compound; space group; functional; imaginary part of the interband dielectric function at 1.5 eV
Ti10Ge3Si3; P-62m; ML-r2SCAN; 28
Tm3Cu4Ge4; Immm; ML-r2SCAN; 17
Ti6FeC7; R-3; ML-r2SCAN; 22
HfAl4Sn; F-43m; ML-r2SCAN; 51
Mg5Y4; C2/m; ML-r2SCAN; 23
AlRhAu7; R-3m; ML-r2SCAN; 21
Co2PdSn2; P4/mbm; ML-r2SCAN; 21
Ag2Au8Al3; Cmmm; ML-r2SCAN; 21
Al2Ir3Zn; P4/mmm; ML-r2SCAN; 12
Y3PtAl3Ge2; P-62m; ML-r2SCAN; 20
Hf4TaGa3; Pmm2; ML-r2SCAN; 21
CaAlSn2; I4/mmm; ML-r2SCAN; 16
Pd2ZnAl3; Cmmm; ML-r2SCAN; 29
SrCoSn3; Pmn21; ML-r2SCAN; 28
TbNi6S8; R-3; ML-r2SCAN; 12
ScHf3Cu2; P4mm; ML-r2SCAN; 23